Estimated by a model fitted to DFT

formula, space group, system, method, remark, result
CdTe, F-43m, "La migration by the interstitial mechanism, zinc-blende, charge +3", estimated HSE06, -, migration barrier 1.19 eV
alpha-quartz silicon dioxide, P3_221, nitrogen-for-oxygen substitution paired with a phosphorus-for-oxygen substitution, ML-HSE06, shallow levels aren't counted, (1+/2+) thermodynamic transition level above the valence band edge 1.72 eV
θ-aluminum oxide, -, "molybdenum interstitial migration, q=+4", surrogate r2SCAN, -, migration barrier 1.73 eV
aluminum nitride, -, chlorine-for-nitrogen substitution paired with interstitial nickel, ML-HSE06, -, binding energy of the complex for E_F at midgap (positive if bound) 0.23 eV
rutile titania, -, hafnium-for-titanium substitution paired with interstitial lithium, ML-predicted HSE06, -, binding energy of the complex for E_F at midgap (positive if bound) -0.1 eV
GaAs, F-43m, "I migration by the interstitial mechanism, zinc-blende, charge +1", estimated r2SCAN, -, migration barrier 1.12 eV
m-hafnia, -, lithium-for-hafnium substitution paired with a sulfur-for-oxygen substitution, surrogate HSE06, shallow levels aren't counted, (1+/3+) thermodynamic transition level below the conduction band edge 3.81 eV
beta-gallium(III) oxide, C2/m, chlorine-for-oxygen substitution paired with interstitial chromium, ML-HSE06, -, binding energy of the complex for Cl_O^• + Cr_i^• -> (Cl_O–Cr_i)^•• (positive if bound) -0.51 eV
germanium, -, interstitial fluorine paired with interstitial lithium, ML-HSE06, -, binding energy of the complex for F_i′ + Li_i^• -> (F_i–Li_i)^× (positive if bound) 0.55 eV
C, Fd-3m, Au on C's site next to Ga on C's site, estimated HSE06, shallow levels aren't counted, (1+/2+) thermodynamic transition level above the valence band edge 0.1 eV
zinc-blende Si0.5Ge0.5, -, "antimony-for-silicon substitution paired with a vanadium-for-silicon substitution, ordered mixed crystal", estimated HSE06, shallow levels aren't counted, (0/1+) thermodynamic transition level above the valence band edge 0.35 eV
zinc(II) oxide, -, "titanium–vacancy pair moving on the zinc sublattice, q=0", ML-estimated r2SCAN, -, migration barrier 1.47 eV
beta-silicon nitride, P6_3/m, beryllium-for-silicon substitution paired with a germanium-for-silicon substitution, surrogate HSE06, -, binding energy of the complex for Be_Si^× + Ge_Si^× -> (Be_Si–Ge_Si)^× (positive if bound) 0.15 eV
bixbyite In2O3, Ia-3, As on O's site next to a vacancy of In, ML-estimated HSE06, -, binding energy of the complex for As_O^× + V_In^× -> (As_O–V_In)^× (positive if bound) 5.3 eV
zinc telluride, -, "chromium interstitial migration, q=+2", estimated HSE06, -, migration barrier 0.81 eV
rutile GeO2, P42/mnm, As on Ge's site next to Ca on Ge's site, ML-predicted HSE06, -, binding energy of the complex for E_F at midgap (positive if bound) 1.09 eV